Estimated by a model fitted to DFT

HfRu(110) deposited on Zr$_{3}$Al$_{3}$C$_{5}$(0001) by ML-predicted r2SCAN+rVV10 → ideal work of separation 3 J/m^2
TbHg(100) deposited on Cr$_{5}$B$_{3}$(001) by ML-predicted r2SCAN+rVV10 → ideal work of separation 4 J/m^2
P63/mmc Nb2AlC(0001) on R-3m SrZrN2(10-14) by ML-predicted r2SCAN+rVV10 (remark: this method failed a lab check: work of separation) → ideal work of separation 1.8 J/m^2
TaN(11$\bar{2}$0) (P$\bar{6}$2m) deposited on Ti$_{5}$Si$_{4}$(001) by ML-predicted r2SCAN+rVV10 → ideal work of separation 3.3 J/m^2
NiSi$_{2}$(111) deposited on NbAs(101) by ML-predicted r2SCAN+rVV10 → ideal work of separation 2.4 J/m^2
ScAl$_{3}$(100) deposited on V$_{3}$B$_{2}$(201) by ML-predicted r2SCAN+rVV10 → ideal work of separation 3.7 J/m^2
P6/mmm NdGa2(0001) on Cmcm TiSi2(010) by ML-predicted r2SCAN+rVV10 → ideal work of separation 3.1 J/m^2
LaCrO3(110) [Pnma] deposited on LiBr(100) [Fm-3m] by ML-predicted r2SCAN+rVV10 → ideal work of separation 0.5 J/m^2
CoSi$_{2}$(111) deposited on TaNi$_{2}$(001) by ML-predicted r2SCAN+rVV10 → ideal work of separation 4.6 J/m^2
SnO$_{2}$(110) deposited on BaS(100) by ML-predicted r2SCAN+rVV10 → ideal work of separation 0.9 J/m^2
CoAsS(010) deposited on NaLuS$_{2}$(10$\bar{1}$4) by ML-predicted r2SCAN+rVV10 → ideal work of separation 0.8 J/m^2
R-3m PtCoO2(0001) on I41md TaAs(001) by ML-predicted r2SCAN+rVV10 → ideal work of separation 6.9 J/m^2
I4/m Hf5Te4(110) on P4/nmm LaCuOSe(101) by ML-predicted r2SCAN+rVV10 (remark: this method failed a lab check: work of separation) → ideal work of separation 0.8 J/m^2
F-43m InP(110) on R-3m RbTbS2(10-14) by ML-predicted r2SCAN+rVV10 → ideal work of separation 0.6 J/m^2
ScSi(010) deposited on YOF(0001) by ML-predicted r2SCAN+rVV10 (remark: this method failed a lab check: work of separation) → ideal work of separation 0.7 J/m^2
P4/mmm PdHg(101) on F-43m TiPtGe(100) by ML-predicted r2SCAN+rVV10 (remark: this method failed a lab check: work of separation) → ideal work of separation 2.4 J/m^2
I4/mcm Ta5Si3(110) on P-3m1 Ti2O(0001) by ML-predicted r2SCAN+rVV10 → ideal work of separation 5 J/m^2
bcc W(111) deposited on SmSF(001) by ML-predicted r2SCAN+rVV10 (remark: this method failed a lab check: work of separation) → ideal work of separation 2.1 J/m^2
LiRhO$_{2}$(10$\bar{1}$4) deposited on MgSiAs$_{2}$(001) by ML-predicted r2SCAN+rVV10 → ideal work of separation 1.7 J/m^2
Ti$_{5}$Si$_{3}$(10$\bar{1}$0) deposited on Ti$_{5}$Te$_{4}$(100) by ML-predicted r2SCAN+rVV10 → ideal work of separation 1.7 J/m^2
Ag(110) deposited on Mg$_{2}$GeO$_{4}$(111) by ML-predicted r2SCAN+rVV10 (remark: this method failed a lab check: work of separation) → ideal work of separation 1.3 J/m^2
HfS$_{3}$(001) deposited on ZnSiN$_{2}$(010) by ML-predicted r2SCAN+rVV10 → ideal work of separation 0.4 J/m^2
cubic CdS(100) deposited on NaInSe$_{2}$(10$\bar{1}$4) by ML-predicted r2SCAN+rVV10 → ideal work of separation 0.6 J/m^2
Pnma Ru2Si(001) on Fm-3m TaN(100) by ML-predicted r2SCAN+rVV10 → ideal work of separation 3.4 J/m^2
ThRh$_{3}$(100) deposited on BaO$_{2}$H$_{2}$(001) by ML-predicted r2SCAN+rVV10 (remark: this method failed a lab check: work of separation) → ideal work of separation 1.1 J/m^2
Ti$_{5}$Se$_{4}$(110) deposited on Nb$_{3}$B$_{2}$(111) by ML-predicted r2SCAN+rVV10 → ideal work of separation 2.7 J/m^2
NbP(001) deposited on ZnAs(100) by ML-predicted r2SCAN+rVV10 (remark: this method failed a lab check: work of separation) → ideal work of separation 2.7 J/m^2
P3121 IrGe4(0001) on R-3 CaSnO3(01-12) by ML-predicted r2SCAN+rVV10 (remark: this method failed a lab check: work of separation) → ideal work of separation 1.3 J/m^2
I4/mmm Y2BiO2(001) on Pm-3m LaAlO3(100) by ML-predicted r2SCAN+rVV10 (remark: this method failed a lab check: work of separation) → ideal work of separation 2.7 J/m^2
MgWO$_{4}$(110) deposited on InBO$_{3}$(10$\bar{1}$4) by ML-predicted r2SCAN+rVV10 → ideal work of separation 1.6 J/m^2
SrCN$_{2}$(01$\bar{1}$2) deposited on LaTaO$_{4}$(100) by ML-predicted r2SCAN+rVV10 → ideal work of separation 1.4 J/m^2
Cu$_{2}$CdSnTe$_{4}$(101) deposited on Bi$_{2}$O$_{2}$Te(101) by ML-predicted r2SCAN+rVV10 → ideal work of separation 0.5 J/m^2